## melt-quenched amorphous silicon titanium oxynitride (Si0.57Ti0.43O1.43N0.38)
ML-r²SCAN results
remark: a learned potential made the glass
energy of formation: -2.49 eV/atom

## Ba2CaPt3O6 (Fmmm), neutral Ca vacancy, Ca-rich
ML-r²SCAN results
defect formation energy: 6.52 eV

## melt-quenched amorphous boron aluminum silicon oxynitride (B0.64Al0.31Si0.05O0.61N0.61)
ML-r²SCAN results
remark: a learned potential made the glass
static dielectric constant: 6.27

## CaUO3 (Pm-3m)
ML-r2SCAN+U results
remark: without LO-TO splitting
top zone-centre optical mode: 502 cm-1